Task: estimate the ML-DFT-r2SCAN result for Cu4La3Y (space group P4/mmm).
Answer: interband contribution to ε_2 at 1 eV 24.8

Task: estimate the ML-DFT-r2SCAN result for Nb3W2Mo4 (space group P-3m1).
Answer: interband contribution to ε_2 at 1 eV 37.7

Q: What does ML-DFT-r2SCAN give for BC3Hf2In8 (space group P63/mmc)?
A: The interband contribution to ε_2 at 1 eV is 50.7.

Q: What does ML-DFT-r2SCAN give for Ga2Hf3Ta (space group P4/mmm)?
A: The interband contribution to ε_2 at 1 eV is 30.9.

Task: estimate the ML-DFT-r2SCAN result for AgAuGaLa (space group R3m).
Answer: interband contribution to ε_2 at 1 eV 31.6

Task: estimate the ML-DFT-r2SCAN result for Pt2Sr (space group P-3m1).
Answer: interband contribution to ε_2 at 1 eV 28.1

Task: estimate the ML-DFT-r2SCAN result for ordered Gd3Zn1.5Cd4.5Ag6Pt4 (space group P4/mmm).
Answer: interband contribution to ε_2 at 1 eV 39.8

Q: What does ML-DFT-r2SCAN give for Al2InY (space group R-3m)?
A: The interband contribution to ε_2 at 1 eV is 43.3.

Q: What does ML-DFT-r2SCAN give for TaAlCoSn (space group F-43m)?
A: The interband contribution to ε_2 at 1 eV is 18.6.

Q: What does ML-DFT-r2SCAN give for Au3CuTi4 (space group Pmmn)?
A: The interband contribution to ε_2 at 1 eV is 32.8.

Q: What does ML-DFT-r2SCAN give for AgAsEuS3 (space group P21/c)?
A: The interband contribution to ε_2 at 1 eV is 3.38.

Q: What does ML-DFT-r2SCAN give for Y3NiSn5 (space group P-62m)?
A: The interband contribution to ε_2 at 1 eV is 32.5.

Q: What does ML-DFT-r2SCAN give for Ca2Mg5Si2Sb (space group P4/mbm)?
A: The interband contribution to ε_2 at 1 eV is 8.9.

Q: What does ML-DFT-r2SCAN give for Ba5Ge2In5Ni3Pd5 (space group P4mm)?
A: The interband contribution to ε_2 at 1 eV is 26.4.

Task: estimate the ML-DFT-r2SCAN result for Hf2Ta2Be2AlCo3Ge (space group P63/mmc).
Answer: interband contribution to ε_2 at 1 eV 35.6

Q: What does ML-DFT-r2SCAN give for AlCa2Zn6 (space group P-3m1)?
A: The interband contribution to ε_2 at 1 eV is 56.

Task: estimate the ML-r2SCAN+rVV10 result for GaFeSn4BiPd (space group R-3m).
Answer: interband contribution to ε_2 at 1 eV 55.8

Q: What does ML-DFT-r2SCAN give for La5PtSb2 (space group Pbam)?
A: The interband contribution to ε_2 at 1 eV is 31.8.

Task: estimate the ML-DFT-r2SCAN result for Hf6Ni (space group P2/m).
Answer: interband contribution to ε_2 at 1 eV 41.6

Q: What does ML-DFT-r2SCAN give for Ca2Rh4AuGa3 (space group P-4m2)?
A: The interband contribution to ε_2 at 1 eV is 41.1.

Q: What does ML-DFT-r2SCAN give for NZr2 (space group R-3m)?
A: The interband contribution to ε_2 at 1 eV is 30.9.

Task: estimate the ML-r2SCAN+rVV10 result for BaGa2Sb2 (space group R-3m).
Answer: interband contribution to ε_2 at 1 eV 3.15

Task: estimate the ML-DFT-r2SCAN result for La2Pd6Sb (space group Fm-3m).
Answer: interband contribution to ε_2 at 1 eV 24.5

Task: estimate the ML-DFT-r2SCAN result for Fe9ThZr2 (space group R-3m).
Answer: interband contribution to ε_2 at 1 eV 42.7

Task: estimate the ML-DFT-r2SCAN result for B6Ta3Ti2 (space group Cmmm).
Answer: interband contribution to ε_2 at 1 eV 32.6

Q: What does ML-DFT-r2SCAN give for Ag3GeIr2Ti2Y (space group Pmma)?
A: The interband contribution to ε_2 at 1 eV is 30.7.

Task: estimate the ML-DFT-r2SCAN result for Al3CuPd2 (space group P-3m1).
Answer: interband contribution to ε_2 at 1 eV 7.4

Task: estimate the ML-DFT-r2SCAN result for ordered ZrMg0.8Zn0.2 (space group P4/mmm).
Answer: interband contribution to ε_2 at 1 eV 36.0

Task: estimate the ML-DFT-r2SCAN result for ordered BaCu3Sn0.5Si0.5 (space group C2/m).
Answer: interband contribution to ε_2 at 1 eV 32.5

Q: What does ML-DFT-r2SCAN give for Ge2Rh3 (space group Cmcm)?
A: The interband contribution to ε_2 at 1 eV is 29.0.

Q: What does ML-DFT-r2SCAN give for Ca3Pt3Mg (space group Cmcm)?
A: The interband contribution to ε_2 at 1 eV is 28.2.

Q: What does ML-DFT-r2SCAN give for Bi2CaPt6SbSn (space group P-6m2)?
A: The interband contribution to ε_2 at 1 eV is 41.6.